All values below are estimates from a machine-learned model of what the named method would give, not calculations or measurements. Some random noise has been added.

ML-predicted hybrid DFT (HSE06) puts the association energy (neutral defects, > 0 is attractive) for a pair made of the hafnium interstitial and a nitrogen substitutional on silicon (Hf_{i}–N_{Si}) in zinc blende SiGe (an ordered alloy) at about 2.8 eV.
In this work, the total binding energy (energy released on assembling the neutral cluster from isolated neutral defects) for a vacancy whose nearest neighbours include two S and two P in α-Ge at the ML-predicted hybrid DFT (HSE06) level is about 7.4 eV.
As for a vacancy decorated with one As and three Bi on adjacent substitutional sites in α-germanium, the total binding energy (energy released on assembling the neutral cluster from isolated neutral defects) with ML-predicted hybrid DFT (HSE06) comes out at about 6.2 eV.
In ML-predicted hybrid DFT (HSE06), the binding energy (positive if they attract) (between neutral defects) associated with Fe on Si's site next to interstitial Cl in diamond cubic Si (Fd-3m) is 1.0 eV.
